76.5ZrO<sub>2</sub>·23.5P<sub>2</sub>O<sub>5</sub> glass by ML-r2SCAN+rVV10 (remark: a learned potential made the glass) -> density 4.2 g/cm³
52Nb<sub>2</sub>O<sub>5</sub>·35La<sub>2</sub>O<sub>3</sub>·13Al<sub>2</sub>O<sub>3</sub> glass by ML-r2SCAN+rVV10 (remark: a learned potential made the glass) -> density 5.1 g/cm³
42.1Ga<sub>2</sub>O<sub>3</sub>·49.6SrO·8.3Ta<sub>2</sub>O<sub>5</sub> glass by ML-r2SCAN+rVV10 (remark: a learned potential made the glass) -> density 5.3 g/cm³
glassy Hf<sub>36</sub>Co<sub>33</sub>Nb<sub>9</sub>B<sub>22</sub> by ML-r2SCAN meta-GGA (remark: a learned potential made the glass) -> density 11.3 g/cm³
amorphous Ga14Se86 by ML-r2SCAN+rVV10 (remark: a learned potential made the glass) -> density 4.4 g/cm³
amorphous Zr52Ti48 oxide by ML-r2SCAN+rVV10 (remark: a learned potential made the glass) -> density 4.8 g/cm³
W<sub>43</sub>Ta<sub>12</sub>B<sub>45</sub> glass by ML-r2SCAN meta-GGA (remark: a learned potential made the glass) -> density 14.9 g/cm³
42.9Ga<sub>2</sub>O<sub>3</sub>·38.6SiO<sub>2</sub>·18.6SnO<sub>2</sub> glass by ML-r2SCAN+rVV10 (remark: a learned potential made the glass) -> density 4.5 g/cm³